compound & method & remark & hole barrier from the first layer into the second [eV] \\
\hline
La0.5Y0.5ScO3–Sr0.5Pb0.5Zr0.75Ti0.25O3 heterointerface (substrate: SrTiO3(001)) & an ML model of a dielectric-dependent hybrid + SOC & this method failed a lab check & -0.90 \\